Estimates, from a fitted model

ML-estimated band gap [eV]:
Rh<sub>0.9</sub>Si<sub>0.1</sub>I<sub>3</sub> is 1.23
BaAl0.2Ga1.8GeSe6 is 2.38
Te<sub>2</sub>P<sub>4</sub>S is 1.45
PdRb<sub>2</sub>Br<sub>4</sub> is 1.78
SrCN<sub>1.7</sub>O<sub>0.3</sub> is 4.64
Ba<sub>2</sub>P<sub>3</sub>Cu is 0.83
TiTe<sub>2</sub>O<sub>8</sub> is 3.11
La<sub>12.75</sub>Y<sub>2.25</sub>NdO<sub>24</sub> is 5.32